# Surrogate-model predictions for known or invented materials

- Y5AuAl4 in P4/mmm: ML-r²SCAN density of states at the Fermi level 0.453 per eV per atom
- BaMgPdAu in R3m: ML-r²SCAN density of states at the Fermi level 0.348 per eV per atom
- SrIr3Te2 in P6/mmm, No. 191: ML-r²SCAN density of states at the Fermi level 0.507 per eV per atom
- TiTaPtGa in C2, No. 5: ML-r²SCAN density of states at the Fermi level 0.493 per eV per atom
- Ca3Au3Ge in C2/m, No. 12: ML-r²SCAN density of states at the Fermi level 0.439 per eV per atom
- BaHf3Co in Pm-3m, No. 221: ML-r²SCAN density of states at the Fermi level 0.76 per eV per atom
- CaScPt4Al2 in R-3m, No. 166: ML-r²SCAN density of states at the Fermi level 0.400 per eV per atom
- HfZr3P4 in P3m1, No. 156: ML-r²SCAN density of states at the Fermi level 0.293 per eV per atom
- IrNb4Se8 in P6222, No. 180: ML-r²SCAN density of states at the Fermi level 0.354 per eV per atom
- TmNi4As2 in P42/mnm, No. 136: ML-r²SCAN density of states at the Fermi level 0.664 per eV per atom
- La2ZrPt4Si3 in P-4m2, No. 115: ML-r²SCAN density of states at the Fermi level 0.612 per eV per atom
- Y2Rh16Zn in R3m: ML-r²SCAN density of states at the Fermi level 1.21 per eV per atom
- BaNi4Pt in P-3m1, No. 164: ML-r²SCAN density of states at the Fermi level 0.82 per eV per atom
- Ni2FeGe3 in Cmmm: ML-r²SCAN density of states at the Fermi level 0.417 per eV per atom
- Sr2AuIn8 in P4/mmm, No. 123: ML-r²SCAN density of states at the Fermi level 0.432 per eV per atom
- V5W4Mg in P4/mmm, No. 123: ML-r²SCAN density of states at the Fermi level 0.73 per eV per atom